The numbers that follow are not calculations or measurements: all are machine-learned estimates of what the specified method would give. Some random noise has been added.

Within the surrogate HSE06 approximation, the capture energy (drop in energy on adding one neutral interstitial to the neutral cluster) for a vacancy whose nearest neighbours include three B in germanium after capturing an interstitial W atom takes the value 4.9 eV.
The surrogate HSE06 functional places the cumulative binding energy for the vacancy-centred SiTeV cluster in germanium (remark: all defects neutral) at 2.34 eV.
What does surrogate HSE06 give for the pair binding energy (neutral charge states, negative if unbound) of a complex of the Li interstitial and Ru occupying one Ge site at nearest-neighbour separation in SiGe (F-43m)? 1.76 eV.
Our surrogate HSE06 estimate of the pair binding strength (energy by which the neutral pair lies below its separate neutral constituents) for the first-neighbour pair formed by an extra Fe atom between lattice sites and Br substituting for Ge in Ge is 2.02 eV.
When the nearest-neighbour pair of substitutional In and interstitial Hf in Ge (Fd-3m) is treated with surrogate HSE06, the pairing energy (isolated neutral defects minus neutral pair, positive if bound) is 1.42 eV.
At the surrogate HSE06 level, the neutral-state binding energy for the O_Ge substitutional defect and the Cr-on-Si substitution in adjacent positions in the SiGe, ordered as zinc blende (the real alloy is random) lattice is 2.25 eV.
Estimated binding energy (cost of moving the two defects far apart, all species neutral) for P occupying one Ge site and the Re_Si substitutional defect side by side in SiGe, ordered as zinc blende (the real alloy is random) (surrogate HSE06): 2.1 eV.
Going by surrogate HSE06, the total cluster binding energy for a vacancy whose nearest neighbours include one Be and two As in germanium (remark: all defects neutral) should be 3.7 eV.
Next is the defect in silicon made by adding a single Ti interstitial to a vacancy whose nearest neighbours include one In (remark: all defects neutral), where surrogate HSE06 puts the interstitial-to-cluster binding energy at 2.17 eV.
